These calculated values have been blurred a little, so none is exact

Si2N2O (Cmc21), vacancy of O next to interstitial H
functional: approximate HSE06
remark: the atom fills the vacancy
ε(1+/1-) − E$_v$: 4.01 eV

InGaZnO4 (P2/m), Al on Ga's site next to interstitial F, an ordered alloy
functional: approximate HSE06
remark: Al_Ga–F_i(+1) can rearrange into a lower defect; Al_Ga–F_i can rearrange into a lower defect
ε(1+/0) − E$_v$: 0.21 eV

baddeleyite-type HfO$_2$, nearest-neighbor V$_{\mathrm{O}}$–Sr$_{\mathrm{Hf}}$ pair
functional: approximate HSE06
remark: the host may rearrange around Sr_Hf–v_O(+2); a lower state of Sr_Hf–v_O(+2) may be missing
ε(2+/0) − E$_v$: 0.6 eV

HfZrO$_4$ (Pc), nearest-neighbor V$_{\mathrm{Hf}}$–F$_{\mathrm{O}}$ pair, long-range-ordered alloy
functional: approximate HSE06
remark: the host may rearrange around F_O–v_Hf(0); F_O–v_Hf can rearrange into a lower defect
ε(0/3-) − E$_v$: 1.85 eV

c-Si, nearest-neighbor O$_{\mathrm{i}}$–C$_{\mathrm{i}}$ pair
functional: approximate HSE06
ε(1+/0) − E$_v$: 0.43 eV

rock-salt MgO, nearest-neighbor B$_{\mathrm{Mg}}$–Al$_{\mathrm{Mg}}$ pair
functional: approximate HSE06
remark: Al_Mg–B_Mg(-1) has rearranged away from the named sites; Al_Mg–B_Mg can rearrange into a lower defect
ε(1+/1-) − E$_v$: 5.95 eV

C (Fd-3m), nearest-neighbor N$_{\mathrm{C}}$–Mg$_{\mathrm{C}}$ pair
functional: approximate HSE06
ε(1+/0) − E$_v$: 1.22 eV

rhombohedral LaAlO$_3$ (R-3c), nearest-neighbor Sr$_{\mathrm{La}}$–Hf$_{\mathrm{Al}}$ pair
functional: approximate HSE06
ε(2+/1+) − E$_v$: 0.13 eV

zinc-blende AlAs (F-43m), C on As's site next to a vacancy of As
functional: approximate HSE06
ε(2+/0) − E$_v$: 0.22 eV

beta-Ga2O3 (C2/m), Sn on Ga's site next to Ti on Ga's site
functional: approximate HSE06
ε(2+/1+) − E$_v$: 3.16 eV

corundum (Al$_2$O$_3$), nearest-neighbor Zn$_{\mathrm{Al}}$–Si$_{\mathrm{Al}}$ pair
functional: approximate HSE06
remark: some electrons of Si_Al–Zn_Al(-4) may be the host's own; Si_Al–Zn_Al(-4) may not be converged
ε(2-/4-) − E$_v$: 7.74 eV

wurtzite ZnO (P63mc), Cu on Zn's site next to a vacancy of O
functional: approximate HSE06
ε(1+/1-) − E$_v$: 2.54 eV

wurtzite GaN (P63mc), Al on Ga's site next to C on N's site
functional: approximate HSE06
ε(0/1-) − E$_v$: 0.84 eV

h-BN (P6$_3$/mmc), nearest-neighbor V$_{\mathrm{N}}$–B$_{\mathrm{N}}$ pair
functional: approximate HSE06
remark: B_N–v_N(-1) has rearranged away from the named sites
ε(0/1-) − E$_v$: 3.85 eV

wurtzite AlN (P63mc), C on N's site next to a vacancy of Al
functional: approximate HSE06
remark: C_N–v_Al(+2) can rearrange into a lower defect; C_N–v_Al(+2) may not be converged; C_N–v_Al can rearrange into a lower defect
ε(2+/2-) − E$_v$: 2.32 eV

β-Si$_3$N$_4$, nearest-neighbor V$_{\mathrm{Si}}$–Ti$_{\mathrm{Si}}$ pair
functional: approximate HSE06
remark: the host may rearrange around Ti_Si–v_Si(-1); the host may rearrange around Ti_Si–v_Si(-2); Ti_Si–v_Si can rearrange into a lower defect
ε(1-/2-) − E$_v$: 1.47 eV